Estimated by a model fitted to DFT

Compound	Symmetry	Case	Method	Remark	Result
2H-WSe2	P63/mmc	Na on W's site next to interstitial O	surrogate HSE	-	binding energy (positive if they attract) (Na_W(-1) + O_i(0) → Na_W–O_i(-1)) 1.07 eV
wurtzite BeO	-	diffusion of interstitial Au, singly positive	ML-HSE	-	migration barrier 0.72 eV
ferroelectric orthorhombic HfO2	-	(Mn_Hf + Y_Hf) complex	ML-HSE	shallow levels aren't counted	transition level below conduction band (0/-1) 4.66 eV
bixbyite Y2O3	-	diffusion of interstitial B, singly negative	ML-r²SCAN	-	migration barrier 1.78 eV
CuAu-I ordered InGaAs2	-	(Te_As + W_Ga) complex, an ordered alloy	surrogate HSE	-	binding energy (positive if they attract) (Fermi level at the conduction band's bottom) -0.12 eV
wurtzite AlN	P63mc	(La_Al + Lu_Al) complex	ML-estimated HSE	shallow levels aren't counted	transition level above valence band (+2/+1) 0.07 eV
diamond cubic Si	Fd-3m	(Cu_i + Li_i) complex	estimated HSE	shallow levels aren't counted	transition level above valence band (+2/+1) 0.6 eV
corundum Al2O3	-	diffusion of interstitial Sc, triply positive	estimated HSE	-	migration barrier 3.59 eV
zinc-blende SiGe	F-43m	(B_Ge + S_Ge) complex, an ordered alloy	ML-estimated HSE	-	binding energy (positive if they attract) (B_Ge(-1) + S_Ge(0) → B_Ge–S_Ge(-1)) 0.1 eV
A-La2O3	-	(N_O + Cu_i) complex	ML-HSE	-	binding energy (positive if they attract) (Fermi level at the conduction band's bottom) 0.32 eV
monoclinic ZrO2	P21/c	Mg on Zr's site next to interstitial Fe	estimated HSE	-	binding energy (positive if they attract) (Fermi level at mid-gap) 1.33 eV
wurtzite GaN	P63mc	Fe on Ga's site next to interstitial Mn	ML-estimated HSE	-	binding energy (positive if they attract) (between neutral defects) 1.09 eV